Machine-learning estimates, not calculations

With ML-predicted r2SCAN+rVV10, we obtain for Im-3m W(111) on Pna21 CdP2(100) (remark: this method failed a lab check: work of separation) a work of separation of 2.44 J/m².

With ML-predicted r2SCAN+rVV10, we obtain for the tetragonal scandium vanadate (101)/cubic ErAuSn(110) interface a work of separation of 1.64 J/m².

With ML-predicted r2SCAN+rVV10, we obtain for R3m NiS(11-20) on I4/m Ti5Te4(110) a work of separation of 1.06 J/m².

Calculations on the cubic gallium antimonide (100)/orthorhombic osmium diphosphide (101) interface with ML-predicted r2SCAN+rVV10 yield a work of separation of 1.78 J/m².

Calculations on P4132 Mo3Al2C(100) on I41/amd Mo2N(001) with ML-predicted r2SCAN+rVV10 yield a work of separation of 4.34 J/m².

Calculations on the tantalum nitride (10-11) (P-62m)/cubic ZrMo2(100) interface with ML-predicted r2SCAN+rVV10 yield a work of separation of 4.2 J/m².

Calculations on Pbam Ti9Se2(010) on R-3m RbSmSe2(10-11) with ML-predicted r2SCAN+rVV10 (remark: this method failed a lab check: work of separation) yield a work of separation of 0.96 J/m².

With ML-predicted r2SCAN+rVV10, we obtain for I4/m Nb5Se4(100) on F-43m SiGe(110) (remark: this method failed a lab check: work of separation) a work of separation of 1.02 J/m².